# Output of a DFT surrogate for possibly hypothetical materials

ML-DFT-HSE06 run on Br29 Hg3 K10 Rb13(1 0 5) slab (I4/mmm), from the bulk band edges finished: ionization potential (IP) = 6.00 eV